Approximate values from a learned model for real and hypothetical materials

an ML model of the study of adsorption in HSE06 (starting from r²SCAN+rVV10's structures) gives the (1 2 0) ScInSe₃ surface in Pca2₁, No. 29 an adsorption energy E_ads of O at the HSE06 level of 1.02 eV. ML-RPBE predicts that the (303̄2) Ho₃Au₂Li₃ surface in P6̄2m, No. 189 has a carbon adsorption energy calculated with the RPBE functional of 1.86 eV. an ML model of the study of adsorption in HSE06 (starting from r²SCAN's structures) gives the (1 0 5) Na₂RhH₂ surface in I4/mmm, No. 139 an adsorption energy E_ads of N at the HSE06 level of 0.71 eV. ML-r2SCAN gives the (1 1 1) pyrochlore yttrium iridate surface a ΔE_O* (r2SCAN) of 0.75 eV.